crystal; space group; case; functional; result
InZn2Ir4Fe; P4/mmm; -; ML-r2SCAN meta-GGA; interband ε2 (1.25 eV) 21
Ag7Ni8FrF24; R-3; -; ML-r2SCAN meta-GGA; electron mass (along c) 0.6 m_e
ZrMn3N3; P63/mmc; -; ML-r2SCAN meta-GGA; lead of parallel spins over the best other order -217 meV per magnetic atom
ZnSb2F12; C2; at T = 300 K; ML-r2SCAN+rVV10; lattice thermal diffusivity 0.6 mm²/s